Calculated results with some random noise added

Ga on Si's site next to P on C's site in 4H-SiC in P63mc was studied in approximate HSE06 (remark: at or just beyond a band edge in HSE06), where its transition level above valence band (+1/0) equals -0.05 eV.